Predictions of a model fitted to DFT for possibly hypothetical materials

Within ML-r²SCAN+rVV10, the WB(001)/Sr3GeO(010) interface (remark: this method failed a lab check) is found to have an ideal work of separation of 1.41 J m⁻².

Within ML-r²SCAN+U, a (110) slab of SnTiTl4O6 (Pmn21) is found to have an E_vac − E_VBM of 5.23 eV.

Within ML-r²SCAN, quasi-harmonic to first order, NaGe3Nd3Co6O20 (Ama2) is found to have a mean linear thermal expansion coefficient at 300 K from r2SCAN of 7.1 10⁻⁶/K.

P63/mmc Zr2InN(0001) on Pna21 ZnSiN2(120) was studied in ML-r²SCAN+rVV10 (remark: this method failed a lab check), where its ideal work of separation equals 3.59 J m⁻².

InCuK2Cl6 (Fm-3m) was studied in ML-r²SCAN+rVV10, where its effective mass of a hole (m*_h) equals 0.99 m0.

Within ML-HSE06 + SOC, In0.4375Ga0.5625P/Al0.75Ga0.25As0.75P0.25 on GaAs(001) (remark: this method failed a lab check) is found to have a conduction-band offset (Al0.75Ga0.25As0.75P0.25 minus In0.4375Ga0.5625P) of -0.07 eV.

Within ML-r²SCAN+rVV10, the 1L ZrNCl/Pb(100) interface is found to have an unrelaxed separation energy per unit area of 0.28 J m⁻².

the interface of NaTaO3 with Ca0.5Pb0.5SnO3, pseudomorphic on SrTiO3(001) was studied in an ML model of a dielectric-dependent hybrid + SOC (remark: this method failed a lab check), where its conduction-band offset (Ca0.5Pb0.5SnO3 minus NaTaO3) equals 0.26 eV.

A S_Cd center in ordered CdS0.5Se0.5 (Cm) was studied in ML-r²SCAN+rVV10 with HSE06 band edges (remark: further charges may be stable), where its (+1/0) charge transition level above the VBM equals 0.51 eV.

Within ML-r²SCAN+rVV10, a (113) slab of CdCu2Pb2Mg3Sb4 (P-4m2) is found to have a surface formation energy of 0.69 J m⁻².

MgLiNaSe2 (P3m1) was studied in ML-r2SCAN meta-GGA, where its estimated energy gap equals 2.89 eV.

Within an ML model of the study of adsorption in HSE06+D4 (starting from r²SCAN's structures), a (021) slab of SiPdGa2 (Cmmm) is found to have an adsorption energy E_ads of COOH calculated using HSE06 with the D4 dispersion correction of -0.94 eV.

In2CuBa3 (C2/c) was studied in ML-r2SCAN meta-GGA, where its plasma frequency ω_p equals 1.86 eV.

Within ML-r²SCAN+rVV10, F-43m YNiSb(110) on I-42d CuGaSe2(101) (remark: this method failed a lab check) is found to have an ideal work of separation of 1.36 J m⁻².

Within ML-r2SCAN meta-GGA, Si in Pd at 450 K is found to have a free energy of grain boundary segregation of -0.95 eV.

A Vac_Al (q = 0) center in cuprous aluminate (CuAlO2) (R-3m) (in the aluminum-rich limit) was studied in ML-r2SCAN meta-GGA, where its E_form equals 9.04 eV.

Within ML-r²SCAN with HSE06 band edges, a Se_N center in C8H7N3 (P21/c) (defect formation energy minimized over growth conditions) (remark: further charges may be stable) is found to have a defect formation energy with E_F halfway between the VBM and CBM of 1.95 eV.

Within ML-r²SCAN+rVV10, the Ge2Sb2Te5(0001)/SrZn2P2(0001) interface (remark: this method failed a lab check) is found to have an ideal work of separation of 0.47 J m⁻².

Within ML-r²SCAN+rVV10, In0.47Ga0.44Zn0.09O1.46 glass (remark: a learned potential made the glass) is found to have a mass density of 6.12 g/cm^3.

Within ML-r2SCAN meta-GGA, AuGa2 on Ge(110) is found to have a γ_int of 0.67 J m⁻².

Within ML-r²SCAN+U, a (103) slab of high-temperature tetragonal NiLa2O4 (from the bulk band edges) is found to have an E_vac − E_VBM of 4.71 eV.

Within ML-r²SCAN+rVV10, LiKCsP (P-3m1) is found to have an electron band mass of 0.266 m0.

A (170) slab of Ga3RuMg2 (Cmcm) was studied in ML-r2SCAN meta-GGA, where its surface formation energy equals 1.14 J m⁻².

Within ML-HSE06 hybrid DFT, a (0001) slab of VSrLiF6 (P-31c) (from the bulk band edges) is found to have an E_vac − E_VBM of 6.70 eV.